Estimates, from a fitted model

For each compound: ML-estimated stiffness coefficient C33 [gigapascals]; ML-estimated shear modulus [GPa]; ML-estimated average atomic volume [Å^3]; ML-estimated heat of formation [eV atom⁻¹]
trigonal Mg₀.₉₈₂Be₀.₀₁₈O₂H₂ (P3̄m1) 53 37.3 8.19 -1.92
MnCrO₂ 270 58 10.89 -2.01
trigonal AsRhO₄ (P3₁21) 121 39.4 12.24 -1.18
O4SiTi 349 89 10.76 -3.20
tetragonal HoNi₂Mg₂C (I4/mmm) 181 49.2 15.48 -0.34
Sr₀.₂₅Ba₀.₇₅O₁.₉₆₈ 115 34.5 16.00 -2.20
Na2SnH6 45.2 10.5 13.06 -0.02
YbZnO₃ 235 59 11.70 -2.69